Surrogate-model predictions for materials that may not exist (not simulated directly)

rhombohedral lanthanum formate (space group R3m, no. 160) was studied in ML-r2SCAN meta-GGA, where its largest shear thickness coupling k2 equals 4.6 %.

orthorhombic K3La3Te3S2O (space group Pba2, no. 32) was studied in ML-r2SCAN+rVV10 and r2SCAN, where its largest shear thickness coupling k2 equals 1.0 %.

Within ML-r2SCAN+U and HSE06, Mg2NbVN6 (space group R3) is found to have a largest shear thickness coupling k2 of 25.2 %.

Within ML-r2SCAN meta-GGA, tetragonal BaPt2S3 (space group P41212, no. 92) is found to have a largest shear thickness coupling k2 of 0.0 %.

monoclinic MgNb2V2O8 (space group C2, no. 5) was studied in ML-r2SCAN+U and HSE06, where its largest shear thickness coupling k2 equals 2.6 %.

Sr5(BO3)3F (space group P212121) was studied in ML-r2SCAN meta-GGA, where its largest shear thickness coupling k2 equals 1.0 %.

Within ML-r2SCAN+rVV10 and r2SCAN, monoclinic InYSnS4 (space group P21, no. 4) is found to have a largest shear thickness coupling k2 of 1.4 %.

rhombohedral PbP2TeO6 (space group R3, no. 146) was studied in ML-r2SCAN+U and HSE06, where its largest shear thickness coupling k2 equals 22.7 %.

Within ML-r2SCAN meta-GGA, cubic Sn19Ge4 (space group I-43m, no. 217) is found to have a largest shear thickness coupling k2 of 0.1 %.

tetragonal FrLiZnS2 (space group I-4m2, no. 119) was studied in ML-r2SCAN+rVV10 and r2SCAN, where its largest shear thickness coupling k2 equals 0.4 %.

Within ML-r2SCAN meta-GGA, monoclinic Mg2CrO3 (space group Cc, no. 9) is found to have a largest shear thickness coupling k2 of 3.2 %.

hexagonal Na2LuAlSeF6 (space group P-6m2, no. 187) was studied in ML-r2SCAN meta-GGA, where its largest shear thickness coupling k2 equals 3.6 %.

Y6ZnGe2S14 (space group P3) was studied in ML-r2SCAN meta-GGA, where its largest shear thickness coupling k2 equals 32.5 %.

Within ML-r2SCAN+rVV10 and r2SCAN, BaSrS2 (space group P1) is found to have a largest shear thickness coupling k2 of 0.4 %.

tetragonal Cd2GeTe4 (space group I-4, no. 82) was studied in ML-r2SCAN+rVV10 and r2SCAN, where its largest shear thickness coupling k2 equals 0.9 %.

Within ML-r2SCAN+rVV10 and r2SCAN, orthorhombic Ag2SnSe2O (space group Cmc21, no. 36) is found to have a largest shear thickness coupling k2 of 5.0 %.

tetragonal Zr2FePdBi2 (space group I-42d, no. 122) was studied in ML-r2SCAN meta-GGA, where its largest shear thickness coupling k2 equals 9.8 %.

orthorhombic Cs2CoHfO4 (space group Cmc21, no. 36) was studied in ML-r2SCAN+U and HSE06, where its largest shear thickness coupling k2 equals 1.3 %.

monoclinic Hf3O3P2 (space group Cm, no. 8) was studied in ML-r2SCAN meta-GGA, where its largest shear thickness coupling k2 equals 1.5 %.

monoclinic ordered In0.25Ga0.75N (space group Cm, no. 8) was studied in ML-r2SCAN meta-GGA, where its largest shear thickness coupling k2 equals 3.2 %.

Within ML-r2SCAN+U and HSE06, hexagonal SrCo(CO3)F2 (space group P63, no. 173) is found to have a largest shear thickness coupling k2 of 1.7 %.

Within ML-r2SCAN meta-GGA, orthorhombic WCr2Si6 (space group C222, no. 21) is found to have a largest shear thickness coupling k2 of 0.0 %.

trigonal CaPtMoO6 (space group P312, no. 149) was studied in ML-r2SCAN meta-GGA, where its largest shear thickness coupling k2 equals 1.7 %.

Within ML-r2SCAN+rVV10 and r2SCAN, trigonal silver dicyanamide (space group P3121, no. 152) is found to have a largest shear thickness coupling k2 of 0.6 %.

monoclinic CeAl15O24 (space group C2, no. 5) was studied in ML-r2SCAN and HSE06, where its largest shear thickness coupling k2 equals 0.4 %.

Within ML-r2SCAN and PBEsol+U, monoclinic Zn4MnSe5 (space group Cm, no. 8) is found to have a largest shear thickness coupling k2 of 0.0 %.

Within ML-r2SCAN meta-GGA, CdBe3S4 (space group R3m) is found to have a largest shear thickness coupling k2 of 0.8 %.

Within ML-r2SCAN+rVV10 and r2SCAN, cubic ordered GaAs0.75P0.25 (space group P-43m, no. 215) is found to have a largest shear thickness coupling k2 of 0.6 %.

tetragonal ordered Ba0.5Sr0.5ScAlO4 (space group P-4, no. 81) was studied in ML-r2SCAN meta-GGA, where its largest shear thickness coupling k2 equals 2.5 %.

SrBiSbTe (space group R3m) was studied in ML-r2SCAN+rVV10 and r2SCAN, where its largest shear thickness coupling k2 equals 1.0 %.

Within ML-r2SCAN+rVV10 and PBEsol+U, triclinic MnGa2OSe3 (space group P1, no. 1) is found to have a largest shear thickness coupling k2 of 1.5 %.

Ca9Mn2Ge4Pb3O24 (space group P4mm) was studied in ML-r2SCAN+U and HSE06, where its largest shear thickness coupling k2 equals 2.0 %.